Learned estimates of DFT results for real and hypothetical materials (not calculations).

In5AsAl6 in P21/c | ML-r²SCAN | absorption of a small sphere in water (700 to 1350 nm) 1.4 μm²/μm³
MgAu3Rh in P21/m | ML-r²SCAN | absorption of a small sphere in water (700 to 1350 nm) 4.9 μm²/μm³
Ti3NbNi2PdRu in Pc | ML-r²SCAN | absorption of a small sphere in water (700 to 1350 nm) 4.4 μm²/μm³
YMg2Ru in Cmcm | ML-r²SCAN | absorption of a small sphere in water (700 to 1350 nm) 5.6 μm²/μm³
HfAuGa in P-6m2 | ML-r²SCAN | absorption of a small sphere in water (700 to 1350 nm) 3.4 μm²/μm³
Ba4PdAg in P2/m | ML-r2SCAN+rVV10 | absorption of a small sphere in water (700 to 1350 nm) 9 μm²/μm³
LaSc2P2 in I4/mmm | ML-r²SCAN | absorption of a small sphere in water (700 to 1350 nm) 10 μm²/μm³
SrAgRu2Si in Imm2 | ML-r²SCAN | absorption of a small sphere in water (700 to 1350 nm) 5.2 μm²/μm³
Sr2PdSn6 in Amm2 | ML-r²SCAN | absorption of a small sphere in water (700 to 1350 nm) 5.0 μm²/μm³
AuZn6Ga12 in R-3 | ML-r²SCAN | absorption of a small sphere in water (700 to 1350 nm) 1.7 μm²/μm³
Sc2Co5Sb4 in Fmmm | ML-r²SCAN | absorption of a small sphere in water (700 to 1350 nm) 4.9 μm²/μm³
Ga2AgZn in P4/mmm | ML-r²SCAN | absorption of a small sphere in water (700 to 1350 nm) 1.4 μm²/μm³